Surrogate-model predictions

ML-predicted HSE06 gives Fe on Hf's site next to Mg on Hf's site in monoclinic HfO2 (remark: shallow levels aren't counted) a ε(-3/-4) above the valence band maximum of 3.9 eV.